ScAlCo10Ge in P6222, hexagonal by ML-DFT-r2SCAN => K/G 3.25